Surrogate-model predictions

1. wurtzite BeO, carbon-for-oxygen substitution neighboring interstitial oxygen: ML-predicted HSE06 (remark: shallow levels aren't counted) (-/2-) double acceptor level above the valence band 4.95 eV
2. 4H-SiC [P63mc], gold-for-silicon substitution neighboring a ruthenium-for-carbon substitution: ML-HSE06 (remark: shallow levels aren't counted) (0/-) acceptor level below the conduction band 0.97 eV
3. monoclinic HfO2, niobium-for-hafnium substitution neighboring a tantalum-for-hafnium substitution: estimated HSE06 binding energy E_b for neutral defects (> 0 is attractive) 0.37 eV
4. InGaZnO4 [P2/m], lutetium-for-indium substitution neighboring a silicon-for-gallium substitution, an ordered alloy: ML-predicted HSE06 binding energy E_b for neutral defects (> 0 is attractive) 0.09 eV
5. α-GaN, carbon interstitial defect neighboring a lithium interstitial defect: ML-predicted HSE06 (remark: shallow levels aren't counted) (3+/2+) triple donor level above the valence band 0.63 eV
6. alpha-quartz SiO2 [P3221], arsenic-for-oxygen substitution neighboring a potassium interstitial defect: ML-HSE06 binding energy E_b for As_O^{×} + K_i^{•} → (As_O-K_i)^{•} (> 0 is attractive) 0.43 eV
7. α-quartz GeO2 [P3121], W on Ge's site next to interstitial H: ML-predicted HSE06 binding energy E_b for Fermi level at the host's own trapped hole's level (> 0 is attractive) -1.11 eV
8. zinc-blende GaAs [F-43m], Nb on Ga's site next to interstitial Co: ML-estimated HSE06 (remark: shallow levels aren't counted) (3+/2+) triple donor level above the valence band 0.02 eV
9. MgO [Fm-3m], yttrium-for-magnesium substitution neighboring an oxygen-site vacancy: ML-predicted HSE06 (remark: shallow levels aren't counted) (2+/+) double donor level above the valence band 3.1 eV
10. diamond cubic Si [Fd-3m], boron substitutional neighboring a nitrogen interstitial defect: estimated HSE06 binding energy E_b for Fermi level in the middle of the gap (> 0 is attractive) 1.16 eV
11. zinc-blende InP, lithium-for-indium substitution neighboring interstitial phosphorus: ML-predicted HSE06 (remark: shallow levels aren't counted) (2+/+) double donor level above the valence band 0.16 eV
12. ZrSiO4 [I41/amd], palladium interstitial migration, zircon-type, +2 charge state: ML-r2SCAN migration barrier 0.82 eV
13. wurtzite ZnO [P63mc], copper-for-zinc substitution neighboring a lanthanum-for-zinc substitution: ML-predicted HSE06 binding energy E_b for Fermi level at the valence band maximum (> 0 is attractive) -0.03 eV
14. CuAu-I ordered InGaAs2 [P-4m2], vacancy of In next to interstitial Co, an ordered alloy: estimated HSE06 (remark: shallow levels aren't counted) (0/-) acceptor level above the valence band 0.41 eV
15. monoclinic ZrO2 [P21/c], tungsten-for-zirconium substitution neighboring a fluorine interstitial defect: ML-HSE06 binding energy E_b for W_Zr^{•} + F_i′ → (W_Zr-F_i)^{×} (> 0 is attractive) 0.4 eV
16. ZnS [F-43m], As migration by the interstitial mechanism, zinc-blende, charge +1: surrogate HSE06 migration barrier 0.78 eV
17. Ni [Fm-3m], potassium–vacancy pair moving on the nickel sublattice, fcc: surrogate r2SCAN migration barrier 1.68 eV
18. beta-Si3N4 [P63/m], Mg on Si's site next to Sn on Si's site: ML-estimated HSE06 (remark: shallow levels aren't counted) (-/2-) double acceptor level above the valence band 1.56 eV
19. Si2N2O [Cmc21], chlorine–vacancy pair moving on the nitrogen sublattice, orthorhombic, +3 charge state: surrogate r2SCAN migration barrier 4.37 eV
20. La2O3 [P-3m1], selenium interstitial migration, hexagonal, +6 charge state: ML-estimated HSE06 migration barrier 2.33 eV
21. zinc-blende AlAs [F-43m], germanium-for-aluminum substitution neighboring a germanium-for-aluminum substitution: ML-predicted HSE06 (remark: shallow levels aren't counted) (2+/+) double donor level above the valence band 2.03 eV
22. anatase TiO2, magnesium-for-titanium substitution neighboring a lithium interstitial defect: ML-HSE06 (remark: shallow levels aren't counted) (+/-) transition level below the conduction band 2.59 eV
23. c-In2O3, zirconium-for-indium substitution neighboring an iron interstitial defect: ML-estimated HSE06 binding energy E_b for Zr_In^{•} + Fe_i^{•} → (Zr_In-Fe_i)^{••} (> 0 is attractive) -0.41 eV
24. tetragonal rutile SnO2, scandium-for-tin substitution neighboring a silicon-for-tin substitution: ML-estimated HSE06 binding energy E_b for Sc_Sn^{•} + Si_Sn^{•} → (Sc_Sn-Si_Sn)^{••} (> 0 is attractive) 0.6 eV